Surrogate-model predictions

orthorhombic YF<sub>3</sub> (space group #62), interstitial hafnium (Hf<sub>i</sub>) diffusion, q = +4
functional: ML-estimated r2SCAN
migration barrier: 2.28 eV

tetragonal SrTiO<sub>3</sub> (space group #140), interstitial tantalum (Ta<sub>i</sub>) diffusion, q = +3
functional: ML-r2SCAN
migration barrier: 2.22 eV

ZnSe (space group F-43m), Zr migration by the interstitial mechanism, zinc-blende, charge +2
functional: surrogate r2SCAN
migration barrier: 1.35 eV

corundum Al<sub>2</sub>O<sub>3</sub> (space group #167), interstitial hafnium (Hf<sub>i</sub>) diffusion, q = 0
functional: ML-predicted HSE06
migration barrier: 2.2 eV

SiC (space group F-43m), Fe migration by the vacancy mechanism, 3C, on C's site, paired with a vacancy of C, charge -1
functional: estimated r2SCAN
migration barrier: 4.53 eV

bulk 2H-MoS<sub>2</sub> (space group #194), interstitial copper (Cu<sub>i</sub>) diffusion, q = +2
functional: ML-HSE06
migration barrier: 0.66 eV

C54 TiSi<sub>2</sub> (space group #70), calcium–vacancy pair moving on the titanium sublattice
functional: ML-predicted r2SCAN
migration barrier: 3.71 eV

monoclinic HfO<sub>2</sub> (space group #14), barium–vacancy pair moving on the hafnium sublattice, q = -6
functional: ML-predicted r2SCAN
migration barrier: 3.24 eV

zinc-blende ZnS (space group #216), interstitial beryllium (Be<sub>i</sub>) diffusion, q = 0
functional: estimated r2SCAN
migration barrier: 0.95 eV

orthorhombic Si<sub>2</sub>N<sub>2</sub>O (space group #36), interstitial boron (B<sub>i</sub>) diffusion, q = +1
functional: ML-predicted r2SCAN
migration barrier: 1.49 eV

fluorite-type CaF<sub>2</sub> (space group #225), interstitial cobalt (Co<sub>i</sub>) diffusion, q = +3
functional: ML-estimated r2SCAN
migration barrier: 2.62 eV

zircon-type ZrSiO<sub>4</sub> (space group #141), chlorine–vacancy pair moving on the oxygen sublattice, q = +1
functional: ML-estimated r2SCAN
migration barrier: 4.16 eV

Ge (space group Fd-3m), Si migration by the interstitial mechanism, diamond-cubic, charge +2
functional: surrogate r2SCAN
migration barrier: 1.03 eV

GaAs (space group F-43m), Cu migration by the interstitial mechanism, zinc-blende, charge +2
functional: ML-predicted r2SCAN
migration barrier: 0.33 eV

YOF (space group R-3m), Ar migration by the interstitial mechanism, rhombohedral, charge 0
functional: surrogate r2SCAN
migration barrier: 1.33 eV

BAs (space group F-43m), N migration by the interstitial mechanism, zinc-blende, charge 0
functional: ML-estimated r2SCAN
migration barrier: 1.56 eV